# Output of a DFT surrogate for possibly hypothetical materials (not calculations)

## ZnIn₂SiP₄ (I4̄2m, tetragonal)
ML-r2SCANh results
remark: without LO-TO splitting
top zone-centre optical mode: 463 cm^-1

## FrAl₅S₈ (C2/m, monoclinic)
ML-HSEsol results
remark: without LO-TO splitting
top zone-centre optical mode: 497 cm^-1

## CaB₂TeO₆ (P3₂, trigonal)
ML-r²SCAN results
remark: without LO-TO splitting
top zone-centre optical mode: 1316 cm^-1

## Cu₃CaTi₄O₁₂ (Im3̄, cubic)
ML-r²SCAN results
remark: without LO-TO splitting
top zone-centre optical mode: 736 cm^-1